Properties predicted by machine learning for known or invented materials:

Q: What does ML-r2SCAN meta-GGA give for a neutral Bi vacancy in AcBiOS$_2$ [P4/nmm, no. 129] (μ_Bi at the Bi-rich limit)?
A: The defect formation energy is 3.08 eV.